According to ML-r²SCAN+rVV10, Ba3AlP3 (barium aluminum phosphide) [#80] has an energy separation between the two highest valence bands of 0.00 eV.
According to ML-DFT (r2SCAN), Ca(BF4)2 [#142] has an energy separation between the two highest valence bands of 0.00 eV.
At the ML-DFT (r2SCAN) level, CsAg2VO4 [I-42m] shows an energy separation between the two highest valence bands of 0.47 eV.
According to ML-r²SCAN+rVV10, InHgWBr3 (indium mercury tungsten bromide) [#2] has an energy separation between the two highest valence bands of 0.55 eV.
At the ML-DFT (r2SCAN) level, Rb2HfF6 (rubidium hafnium fluoride) [#164] shows an energy separation between the two highest valence bands of 0.00 eV.
According to ML-DFT (r2SCAN), BaSrWO5 [P21] has an energy separation between the two highest valence bands of 0.00 eV.
At the ML-DFT (r2SCAN) level, RaHf2Sn4O14 (radium hafnium tin oxide) [#2] shows an energy separation between the two highest valence bands of 0.03 eV.
According to ML-DFT (r2SCAN), BaBeTe2 (barium beryllium telluride) [#15] has an energy separation between the two highest valence bands of 0.06 eV.
According to ML-r²SCAN+rVV10, K4Be2TeSe3 [#65] has an energy separation between the two highest valence bands of 0.13 eV.
According to ML-DFT (r2SCAN), HgBeS2 (mercury beryllium sulfide) [#8] has an energy separation between the two highest valence bands of 0.20 eV.
At the ML-DFT (r2SCAN) level, KAgPbO3 (potassium silver lead oxide) [#11] shows an energy separation between the two highest valence bands of 0.08 eV.
According to ML-DFT (r2SCAN), BaMgO2 [R-3c] has an energy separation between the two highest valence bands of 0.01 eV.